Surrogate-model predictions

Calculations on Fm-3m Al(100)/Pnma Ru2Si(100) with ML-r2SCAN+rVV10 (remark: this method failed a lab check) yield an interface separation energy of 4.93 J m⁻².

With ML-r2SCAN+rVV10, we obtain for Pmn21 Ag3AsS4(110)/C2/c GdNbO4(110) (remark: this method failed a lab check) an interface separation energy of 0.67 J m⁻².

With ML-r2SCAN+rVV10, we obtain for Fm-3m InTe(111)/I-42d CuAlS2(110) (remark: this method failed a lab check) an interface separation energy of 0.47 J m⁻².

With ML-r2SCAN+rVV10, we obtain for Fm-3m Au(111) on F-43m HoNiSb(110) (remark: this method failed a lab check) an interface separation energy of 2.29 J m⁻².

With ML-r2SCAN+rVV10, we obtain for Fm-3m KCl(100)/C2/c MgGeO3(110) (remark: this method failed a lab check) an interface separation energy of 0.39 J m⁻².

With ML-r2SCAN+rVV10, we obtain for P-4m2 CdZnTe2(001) [zincblende (100)]/Fm-3m RbCl(100) (remark: this method failed a lab check) an interface separation energy of 0.31 J m⁻².

Calculations on P63/mmc Ti3AlC2(0001)/I41/amd Sn(100) with ML-r2SCAN+rVV10 (remark: this method failed a lab check) yield an interface separation energy of 3.24 J m⁻².

Calculations on Fd-3m Si(110)/P212121 BeO2H2(011) with ML-r2SCAN+rVV10 (remark: this method failed a lab check) yield an interface separation energy of 0.87 J m⁻².